Surrogate-model predictions for real and hypothetical materials

Compound	Space group	Case	Method	Remark	Result
MgTi2Ir3	#123	-	ML-r²SCAN	-	G 94 GPa
Ba3Si2O5Br4	#90	-	ML-r²SCAN	without LO-TO splitting	highest Γ-point phonon frequency 1031 cm-1
BaTiO3/NaSbO3 on LaGaO3(001)	-	-	an ML model of a dielectric-dependent hybrid + SOC	this method failed a lab check	valence band offset (BaTiO3 relative to NaSbO3) 1.2 eV
KTbHgSe3	#63	La_Hg defect, in the growth regime where the defect forms most readily	ML-r²SCAN+rVV10 with HSE06 band edges	further charges may be stable	ΔH_f (E_F = E_VBM + E_g/2) 1.6 eV
Lu2O3(100) (Ia-3)/SmSF(001) (P4/nmm) junction	-	-	ML-r²SCAN+rVV10 with HSE06 band edges	4f levels left out	valence band offset (Lu2O3 relative to SmSF) -0.9 eV
amorphous Ge19Si15S66	-	-	an ML model of a learned potential	-	density ρ 2.1 g/cm^3
β-Al0.75Ga1.25O3/β-Al1.25Ga0.75O3 on β-In0.25Ga1.75O3(010)	-	-	an ML model of a dielectric-dependent hybrid + SOC	this method failed a lab check	conduction band offset (β-Al1.25Ga0.75O3 relative to β-Al0.75Ga1.25O3) 0.5 eV
Mg2Si2As3P	C2	Nb on Si's site	an ML model of the study of a defect (r²SCAN, against HSE06's band edges)	further charges may be stable	defect formation energy (DFE) with E_F at the center of the band gap, under defect-favoring growth conditions 2.5 eV
HfSi7Mn8O32	#1	-	ML-HSE06	-	predicted electronic band gap 2.9 eV
Hf4Ga3AgRh2	#229	-	ML-r²SCAN	-	predicted electronic band gap 0.0 eV
Zr3Zn	#221	-	ML-r²SCAN	-	heat of formation -0.1 eV atom⁻¹
Sc5Sb4Te	#87	-	ML-r²SCAN+rVV10	-	bare plasma frequency ω_pl 3.2 eV
Pt2NiIn	#79	-	ML-r²SCAN	-	bulk elastic modulus 191 GPa
Na5Li5Mn2S8	#59	-	ML-r²SCAN	-	predicted electronic band gap 0.1 eV
MgBa3O4	#5	-	ML-HSE06	-	predicted electronic band gap 4.0 eV
Nb2O5(100) (C2/c)/SrCO3(001) (Pnma) junction, lattice match 2	-	-	ML-r²SCAN+rVV10 with HSE06 band edges	-	valence band offset (Nb2O5 relative to SrCO3) -0.9 eV
CsKTlCr2GaO9	#12	-	ML-r²SCAN	-	hole effective mass 5 m_e
Li5PdO5	P212121	-	ML-r²SCAN	-	static relative permittivity 12
Mg8La3	C2/m	-	ML-r²SCAN	-	heat of formation -0.1 eV atom⁻¹
a-La0.73Ta0.18Sr0.09O1.635	-	-	ML-r²SCAN	a learned potential made the glass	energy of formation per atom -3.3 eV atom⁻¹
TiN(100) (Fm-3m)/BaO(100) (Fm-3m), lattice match 2	-	-	ML-r²SCAN+rVV10 with HSE06 band edges	this method failed a lab check	electron Schottky barrier 0.1 eV
CdZn7Se8	#216	Pr_Cd defect, in the growth regime where the defect forms most readily	ML-r²SCAN with HSE06 band edges	further charges may be stable	ΔH_f (E_F = E_VBM + E_g/2) 1.4 eV
H19C18SeBrO3	#10	migration of the oxygen vacancy, ion charge: -2, path: the easiest	ML-r²SCAN on a learned potential's paths	-	migration barrier E_m 1.1 eV
AgCuCdSiS4	#82	Al_Si defect	ML-r²SCAN with HSE06 band edges	further charges may be stable	(−/0) defect level above the top of the valence band 0.2 eV